Estimates for ideal, clean interfaces

[estimated r2SCAN+rVV10] hexagonal niobium diboride (101̄1) on top of trigonal Sb₂Te(0001): work of separation per unit area = 0.88 J/m^2
[estimated r2SCAN+rVV10] P63/mmc Pt2B(0001) on R-3m Bi(0001): work of separation per unit area = 1.64 J/m^2
[estimated r2SCAN+rVV10] iridium(111)/Ta-terminated ditantalum boride (001) (CuAl2 structure) interface (remark: this method has passed no lab check, and failed one on pairs that react): interface separation energy = 6.14 J/m^2
[estimated r2SCAN+rVV10] orthorhombic IrGe(001) on top of bcc lithium(110): work of separation per unit area = 2.58 J/m^2